# Learned estimates of DFT results for real and hypothetical materials

1. YAg<sub>4</sub>Sb<sub>2</sub> (211) (P4<sub>2</sub>/mnm): ML-RPBE DFT (RPBE) adsorption energy for O* -0.50 eV